crystal	symmetry	theory	result
orthorhombic SrNi₂O₃	Cmc2₁, no. 36	ML-r²SCAN	r2SCAN high-frequency relative permittivity 5.01
ZnInHfN3	P21	ML-HSE06	clamped-ion dielectric permittivity ε(∞) 5.84
trigonal K₂Mg₁₀SnSe₁₂S₄	P3m1, no. 156	ML-HSE06, on the structure from r2SCAN	high-frequency dielectric constant (HSE06) 5.14
rhombohedral RbLuSe₂	R3̄m, no. 166	ML-r2SCAN and r2SCAN+rVV10	clamped-ion dielectric permittivity ε(∞) 5.02
monoclinic Li₅CoSb₃I₆Cl₈	C2/m, no. 12	ML-HSE06	clamped-ion dielectric permittivity ε(∞) 4.55
rhombohedral Ba₄Sr₄B₂As₄O₂₁	R3m, no. 160	ML-HSE06	clamped-ion dielectric permittivity ε(∞) 3.04
monoclinic SnTaSbO₆	Cm, no. 8	ML-HSE06	clamped-ion dielectric permittivity ε(∞) 4.61
Zn2Sb2O7	C2/m	ML-r²SCAN	clamped-ion dielectric permittivity ε(∞) 3.93